Machine-learning estimates, not calculations

* SrSe(100) deposited on SiS$_{2}$(010): surrogate r2SCAN+rVV10 work per unit area to separate the interface into two free surfaces 0.2 J m⁻²
* Pt$_{6}$Si$_{5}$(001) deposited on GaS(0001): surrogate r2SCAN+rVV10 (remark: this method failed a lab check: work of separation) work per unit area to separate the interface into two free surfaces 0.92 J m⁻²
* MoB(001) deposited on SrMg$_{2}$As$_{2}$(0001): surrogate r2SCAN+rVV10 (remark: this method failed a lab check: work of separation) work per unit area to separate the interface into two free surfaces 1.37 J m⁻²
* TaS$_{2}$(0001) deposited on ZnO(11-20): surrogate r2SCAN+rVV10 (remark: this method failed a lab check: work of separation) work per unit area to separate the interface into two free surfaces 0.5 J m⁻²
* NaCl(100) deposited on Cu$_{2}$CdGeTe$_{4}$(001): surrogate r2SCAN+rVV10 work per unit area to separate the interface into two free surfaces 0.25 J m⁻²
* ScGe$_{2}$(021) deposited on orthorhombic SrZrO$_{3}$(001): surrogate r2SCAN+rVV10 (remark: this method failed a lab check: work of separation) work per unit area to separate the interface into two free surfaces 1.13 J m⁻²
* La(001)/Al-terminated Nb$_{2}$AlC(0001): surrogate r2SCAN+rVV10 (remark: this method has passed no lab check, and failed one on pairs that react) reversible work per unit area to separate the interface into two free surfaces 2.29 J m⁻²
* Yb(110) deposited on Dy(10-10): surrogate r2SCAN+rVV10 work per unit area to separate the interface into two free surfaces 1.8 J m⁻²
* ScNi$_{2}$(100) deposited on CaTi$_{2}$O$_{4}$(001): surrogate r2SCAN+rVV10 work per unit area to separate the interface into two free surfaces 2.64 J m⁻²
* HfB$_{2}$(0001) deposited on ThNi$_{2}$(10-11): surrogate r2SCAN+rVV10 work per unit area to separate the interface into two free surfaces 4.95 J m⁻²
* I-4 Cu2ZnSnS4(100) on I-42m Ag2ZnSnS4(001): surrogate r2SCAN+rVV10 work per unit area to separate the interface into two free surfaces 0.48 J m⁻²
* P-3m1 BaMg2Bi2(0001) on Fm-3m SrF2(111): surrogate r2SCAN+rVV10 work per unit area to separate the interface into two free surfaces 0.58 J m⁻²